Estimated by a model fitted to DFT

According to ML-DFT-HSE06, the Fe_i–Cu_i complex in monoclinic HfO2 in P21/c, #14 has an E_b (positive means attraction) for Cu_i^•• + Fe_i^••• -> (Cu_i-Fe_i)^••••• of -0.98 eV.